ML-r²SCAN gives Ac4 Na2 O7 [C2/c, #15] an isotopically pure average lattice thermal conductivity at 300 K (r2SCAN, BTE) of 2.00 W/(m·K). ML-r2SCAN with HSE06 band edges gives an Au-site vacancy in Au2 Mg1 O8 Sr4 [I4/mmm, #139] (at the chemical potential limit most favorable to the defect) (remark: further charges may be stable) an E_form (EF at midgap) of 3.93 eV. ML-r²SCAN predicts that B1 La2 Nd1 O9 Te1 [C2/c, #15] (300 K) has an isotope-pure lattice thermal conductivity (LTC) of 3.7 W/(m·K). ML-HSE06 predicts that Al2 Ce3 N6(10-14) [R-3c, #167] (from the bulk band edges) has an ionization potential (IP) of 4.65 eV. ML-r2SCAN+rVV10 with HSE06 band edges predicts that monolayer SnS on AuAl2(111) (remark: this method failed a lab check) has a Schottky barrier to the conduction band of 0.85 eV. ML-HSE06 gives amorphous Al2O3-TeO2-Ta2O5 (molar ratio 33.8:56.1:10.1) (remark: a learned potential made the glass) an estimated Eg including tail states of 4.04 eV. ML-r2SCAN with HSE06's shift gives amorphous Te67Sc33 oxide (remark: a learned potential made the glass; this method failed a lab check) an estimated Tauc-plot optical bandgap of 3.75 eV. ML-r2SCAN+rVV10 with HSE06 band edges predicts that Ni(111) bonded to KBr(110) (rock salt type) has a Schottky barrier to the conduction band of 2.10 eV. ML-r2SCAN+rVV10 gives a film of AgCuS(010) on Ba2SnO4(001) (remark: this method failed a lab check) an ideal work of separation (W_sep) of 0.34 J/m2. ML-r2SCAN+rVV10 on a learned potential's paths predicts that migration of the Ba vacancy in Ba1 Sr5 Te6 [C2/m, #12] (ion charge: 1, path: the easiest) has a migration barrier of 2.15 eV. ML-r²SCAN gives Hf3Ti2NbN6 [Cm] a bulk modulus B0 of 278 GPa. ML-PBEsol predicts that Nb1 Pd1 S1 Ta6 [P4/nmm, #129] has a bulk modulus B0 of 145 GPa. an ML model of a calculation of effective masses (r2SCAN on HSE06's structure, without spin-orbit coupling) gives In1 Li2 O4 P1 [Pmn21, #31] a direction-averaged hole mass of 0.91 m0. ML-HSE06 predicts that Cs2 Eu1 I1 O6 [Fm-3m, #225] has an estimated energy gap of 2.70 eV. ML-r²SCAN predicts that Mg1 Ru8 Zn23 [C2/m, #12] has an estimated energy gap of 0.00 eV. ML-r2SCAN+rVV10 gives amorphous Y64Si36 (1.779 g/cm3) (remark: a learned potential made the glass) a modulus of elasticity of 63 GPa. ML-r2SCAN+rVV10 with HSE06 band edges predicts that the monolayer BiOI/Ag(111) interface (remark: this method failed a lab check) has a Schottky barrier to the conduction band of -0.57 eV. ML-r²SCAN predicts that amorphous As59Si28Te13 (remark: a learned potential made the glass) has a static k value of 14.2. ML-r²SCAN gives a neutral S vacancy in Mo3WSe2S6 [R32] (S-rich) a defect formation energy of 3.34 eV. ML-r²SCAN gives a neutral Sn-site vacancy in La5 P1 Sn3 [Pmma, #51] (under tin-rich conditions) a defect formation energy of 2.50 eV. ML-r2SCAN with HSE06 band edges gives Pt2Sn3 on β-Ga2O3(001) (remark: this method failed a lab check) a Schottky barrier to the conduction band of 1.03 eV. ML-r2SCAN with HSE06's shift gives amorphous SiO2-doped TiO2 (15 mol% SiO2) (remark: a learned potential made the glass; this method failed a lab check) an estimated Tauc-plot optical bandgap of 4.10 eV. ML-r²SCAN gives Ca2 Hf3 O14 Ti3 [C2/c, #15] a valence-band hole effective mass of 3.5 m0. ML-r2SCAN+U predicts that Li8Cu3Ni2H3O14F2 [R3m] has an estimated energy gap of 0.30 eV. ML-r²SCAN gives the (001) surface of La4IrPt [C2/m] a specific surface energy of 0.52 J/m2. ML-r²SCAN predicts that the (3-2-12) surface of Y3RhO6 [R-3] has an ionization potential (IP) of 3.95 eV. ML-r²SCAN predicts that N2 P1 S3 Y6 [C2/m, #12] has a formation energy of -2.08 eV/atom. ML-r2SCAN+rVV10 gives Sr5Sc2Nb2BrClO12 [P-1] a bulk modulus B0 of 103 GPa. ML-r²SCAN gives Au1 Cu2 Rh2 [I4/mmm, #139] a shear modulus μ of 64 GPa. ML-r²SCAN predicts that the (211) surface of Ti3ZnN [Pm-3m] has a specific surface energy of 2.41 J/m2. an ML model of a dielectric-dependent hybrid + spin-orbit coupling predicts that the junction between K0.5Na0.5SbO3 and PbHfO3, coherently strained to (001)-oriented LaScO3 (remark: this method failed a lab check) has a VBO (K0.5Na0.5SbO3 − PbHfO3) of -1.20 eV. ML-r2SCAN+rVV10 gives amorphous S50Sb38Ge12 (remark: a learned potential made the glass) a mass per unit volume of 4.19 g cm⁻³.